Estimates for ideal, clean interfaces

compound & functional & remark & result \\
\hline
P6/mmm LaGa$_2$(0001) with a R-3m Sb(01-15) overlayer & ML-estimated r2SCAN+rVV10 & - & work of separation per unit area 1.9 J m-2 \\
Ti-ended Ti$_5$Si$_3$(10−11) (Mn5Si3 type)/Pt(001) interface & ML-estimated r2SCAN+rVV10 & this method has passed no lab check, and failed one on pairs that react & interface separation energy 5.7 J m-2 \\
Fd-3m LuIr2(100) on Fm-3m K2Pt(110) & ML-estimated r2SCAN+rVV10 & this method failed a lab check: work of separation & work of separation per unit area 1.7 J m-2 \\
Pm-3m HoTl(111) with a Fd-3m Pd$_{13}$Te$_3$(111) overlayer & ML-estimated r2SCAN+rVV10 & - & work of separation per unit area 3.7 J m-2 \\
Pnma TiSi(001) with a Pm-3n Nb$_3$Ge(111) overlayer & ML-estimated r2SCAN+rVV10 & - & work of separation per unit area 3.8 J m-2 \\
Fddd RuGa$_2$(001) with a P6$_3$/mmc BaAgSb(0001) overlayer & ML-estimated r2SCAN+rVV10 & - & work of separation per unit area 1 J m-2 \\
R-3c Ga$_2$O$_3$(10-11) with a Fm-3m LaSe(100) overlayer & ML-estimated r2SCAN+rVV10 & this method failed a lab check: work of separation & work of separation per unit area 2.2 J m-2 \\
P-3m1 BaMg$_2$Sb$_2$(10-11) with a Cmcm NiB(010) overlayer & ML-estimated r2SCAN+rVV10 & this method failed a lab check: work of separation & work of separation per unit area 1.1 J m-2 \\
Pbam Ru$_5$Si$_3$(010) with a Pmmn Ag$_3$Sn(100) overlayer & ML-estimated r2SCAN+rVV10 & - & work of separation per unit area 2.5 J m-2 \\
Fm-3m ScSe(100) with a Pnma Co$_2$Si(001) overlayer & ML-estimated r2SCAN+rVV10 & - & work of separation per unit area 2.1 J m-2 \\
SnO$_2$(101) (rutile type)/CuZn(110) interface & ML-estimated r2SCAN+rVV10 & this method failed a lab check: a work of adhesion's change between two substrates & interface separation energy 1.8 J m-2 \\
P6/mmm YSi$_2$(11-20) with a P6/mmm VB$_2$(10-12) overlayer & ML-estimated r2SCAN+rVV10 & - & work of separation per unit area 2.6 J m-2 \\
P63/mmc Nb2AlC(0001) on R-3m B6P(0001) & ML-estimated r2SCAN+rVV10 & this method failed a lab check: work of separation & work of separation per unit area 5.6 J m-2 \\
OsO$_2$(110) (rutile type)/Pt(111) interface & ML-estimated r2SCAN+rVV10 & this method has passed no lab check, and failed one on pairs that react & interface separation energy 2 J m-2 \\
C2/c Ta$_2$O$_5$(100) with a P-6m2 MoP(0001) overlayer & ML-estimated r2SCAN+rVV10 & this method failed a lab check: work of separation & work of separation per unit area 2.3 J m-2 \\
P6/mmm TaB2(10-12) on I-42d AgInS2(101) & ML-estimated r2SCAN+rVV10 & this method failed a lab check: work of separation & work of separation per unit area 2.6 J m-2 \\